Estimated by a model fitted to DFT

cubic C(110) on top of BaGeF6(01-12) by estimated r²SCAN+rVV10 => work of separation 0.76 J/m^2
P6222 NbSi2(10-10) on P4/mmm CoPt(100) by estimated r²SCAN+rVV10 => work of separation 5.2 J/m^2
Pnma PtGe(101) on P6/mmm NbB2(0001) by estimated r²SCAN+rVV10 => work of separation 4.36 J/m^2
Rh(100) on top of TiO(20-1) by estimated r²SCAN+rVV10 => work of separation 4.18 J/m^2
Hf(10-11) on top of Ta3B2(100) by estimated r²SCAN+rVV10 => work of separation 4.55 J/m^2
CuCrO2(1-102) on top of ZrCoBi(100) by estimated r²SCAN+rVV10 => work of separation 1.63 J/m^2
GaP(110) on top of ZrSe2(0001) by estimated r²SCAN+rVV10 => work of separation 0.22 J/m^2
AgCuS(010) on top of PtP2(100) by estimated r²SCAN+rVV10 => work of separation 1.55 J/m^2
NbP(001) on top of CuTe(001) by estimated r²SCAN+rVV10 => work of separation 2.21 J/m^2
I-42d CuAlTe2(110) on Cmcm AgCuS(010) by estimated r²SCAN+rVV10 => work of separation 0.51 J/m^2
P-3m1 Ti2O(01-11) on I41md NbP(101) by estimated r²SCAN+rVV10 => work of separation 3.09 J/m^2
IrGe4(0001) on top of MgO2H2(0001) by estimated r²SCAN+rVV10 (remark: this method failed a lab check: work of separation) => work of separation 0.35 J/m^2
Au(001)/MgF2(100) (rutile type) interface by estimated r²SCAN+rVV10 (remark: this method failed a lab check: a work of adhesion's change between two substrates) => work of separation 0.36 J/m^2
TmIn3(100) on top of BeO(10-10) by estimated r²SCAN+rVV10 (remark: this method failed a lab check: work of separation) => work of separation 1.17 J/m^2
InAs(110) on top of CuAlS2(110) by estimated r²SCAN+rVV10 => work of separation 0.56 J/m^2
NbGa3(001) on top of TiAl3(001) by estimated r²SCAN+rVV10 => work of separation 4.18 J/m^2